Surrogate-model predictions

Crystal & Functional & Remark & Interfacial work of separation [J m-2] \\
\hline
tetragonal SnO$_{2}$(101)/orthorhombic PdF$_{4}$(110) & surrogate r²SCAN+rVV10 & - & 1.1 \\
face-centered cubic Ni(110)/trigonal SiO$_{2}$(10$\bar{1}$1) & surrogate r²SCAN+rVV10 & this method failed a lab check: work of separation & 2.35 \\
tetragonal NbP(001)/tetragonal MnAl(201) & surrogate r²SCAN+rVV10 & - & 3.78 \\
tetragonal TiAl$_{3}$(001)/cubic Nb$_{3}$Pt(110) & surrogate r²SCAN+rVV10 & - & 4.07 \\
Ni(111) on LaInO3(010) (orthorhombic perovskite structure) & surrogate r²SCAN+rVV10 & this method failed a lab check: a work of adhesion's change between two substrates & 2.2 \\
orthorhombic IrGe(001)/orthorhombic Nb$_{3}$B$_{4}$(001) & surrogate r²SCAN+rVV10 & - & 3.85 \\
hexagonal Dy(0001)/anti-ThCr2Si2-type La$_{2}$BiO$_{2}$(101) & surrogate r²SCAN+rVV10 & - & 2.08 \\
tetragonal NbPd$_{3}$(001)/trigonal Ti$_{2}$O(0001) & surrogate r²SCAN+rVV10 & - & 5.11 \\